Machine-learning estimates, not calculations

Interstitial O next to interstitial vanadium (V, which isn't a vacancy) in monoclinic ZrO2 (space group P21/c) was studied in ML-predicted HSE06, where its binding energy Eb for Fermi level at the host's own trapped hole's level (> 0 is attractive) equals -1.28 eV.
In substituting for Zr paired with K at an interstitial site in zircon-type ZrSiO4 was studied in ML-predicted HSE06 (remark: shallow levels aren't counted), where its E(1+/0) - E_VBM equals 0.19 eV.
A monovacancy paired with Cr at an interstitial site in cubic C (carbon) (space group Fd-3m) was studied in estimated HSE06, where its binding energy Eb for (V_C-Cr_i)^• from V_C^× + Cr_i^• (> 0 is attractive) equals 7.03 eV.
V_Si-mediated Mn_Si diffusion in 4H-silicon carbide (q=0) was studied in ML-r2SCAN, where its migration barrier equals 4.59 eV.